These calculated values have been blurred a little, so none is exact.

In approximate HSE06, the ΔE_seg (InAs bulk → interface) associated with Cu_i at the InAs/GaSb(001) heterointerface (1.33 x 10^14 cm^-2) is about -0.03 eV.
In approximate r2SCAN, the ΔE_seg (In0.25Ga0.75As bulk → interface) associated with selenium occupying the arsenic site at the boundary between the In0.25Ga0.75As layer and the underlying GaAs(001) (0.78 x 10^14 cm^-2) is about 0.13 eV.
Evaluating the E_seg (from bulk Si) for Si0.75Ge0.25 on (001) Si with Bi substitution for either Ge or Si at the interface (1.69 x 10^14 cm^-2) (remark: the alloy is an ordered stand-in) with approximate r2SCAN gives about 0.0 eV.
For reference, the approximate HSE06 E_seg (from bulk Ge) for an interfacial C_Ge or C_Si defect in the Ge/Si(111) heterostructure (1.95 x 10^14 cm^-2) is -0.2 eV.
[approximate r2SCAN] The ΔE_seg (AlAs bulk → interface) for cadmium substituted for aluminum or gallium at the interface between AlAs and the GaAs(001) substrate (1.56 x 10^14 cm^-2) is -0.04 eV.
